According to ML-r2SCAN+rVV10, C8H9NS (P21/c) has a mh* of 6.5 m₀.

According to ML-r2SCAN meta-GGA, Ba3P2S8 (barium orthothiophosphate) (P-3m1) has a mh* of 0.91 m₀.

At the ML-r2SCAN+rVV10 level, Ti3Ba4O10 (Cmce) shows a mh* of 5.3 m₀.

At the ML-r2SCAN meta-GGA level, V2Hf4O13 (C2/c) shows a mh* of 4.4 m₀.

According to ML-r2SCAN meta-GGA, HfCsNaF6 (P-31c) has a mh* of 24.6 m₀.

According to ML-r2SCAN meta-GGA, In(OH)3 (R-3) has a mh* of 4.5 m₀.

According to ML-r2SCAN meta-GGA, Sr7CaSi2O12 (R32) has a mh* of 5.5 m₀.

At the ML-r2SCAN+rVV10 level, YO2F4 (C2/m) shows a mh* of 6.0 m₀.

According to ML-r2SCAN meta-GGA, CaAlO(CoO3) (Ccc2) has a mh* of 10.8 m₀.

At the ML-r2SCAN+U level, CrPdPt2O6 (Cmmm) shows a mh* of 1.50 m₀.

At the ML-r2SCAN meta-GGA level, RbLu3Cu4O7 (P1) shows a mh* of 4.9 m₀.

According to ML-r2SCAN+rVV10, C14H11N2O11Ga (P-1) has a mh* of 10.4 m₀.